compound & symmetry & method & result \\
\hline
SnPtBaGe$_{2}$ & I4mm & ML-r²SCAN & imaginary relative permittivity (2nk) at 633 nm 15.9 \\
SnAl$_{2}$Ni & Cmcm & ML-r²SCAN & heat of formation with spin-orbit effects included -0.19 eV per atom \\